Machine-learning estimates, not calculations

1. monoclinic HfO2, Ti_Hf-H_i complex: ML-predicted HSE06 binding energy of the complex formed via Ti_Hf(-1) + H_i(-1) → Ti_Hf–H_i(-2) -0.1 eV